| Compound | Symmetry | Case | Method | Surface energy [J/m2] |
|---|---|---|---|---|
| (103) TaNi6In surface | No. 123 | - | ML-r²SCAN | 2.3 |
| (010) Be4AlSiIrRh surface | No. 35 | - | ML-r²SCAN | 1.7 |
| ZnTe (zinc telluride) | No. 164 | (10-10) surface plane | ML-r2SCAN+rVV10 | 0.3 |
| (103) Ta2MnCo9 surface | No. 123 | - | ML-r²SCAN | 2.6 |
| (114) Ca3ZnNi3 surface | No. 63 | - | ML-r²SCAN | 0.9 |
| (110) Ti8CoPd3 surface | No. 123 | - | ML-r²SCAN | 2.1 |
| (102) BiMoSe2 surface | No. 123 | - | ML-r2SCAN+rVV10 | 0.4 |
| (12-1) RbBaBiUO7 surface | No. 11 | - | ML-r²SCAN | 0.7 |